Calculated results with some random noise added

| Compound | System | Method | Binding energy (positive if they attract) (C_O(+1) + Hf_Al(+1) → C_O–Hf_Al(+2)) [eV] |
|---|---|---|---|
| alpha-Al2O3 | Hf_Al–C_O | approximate DFT-HSE06 | -0.14 |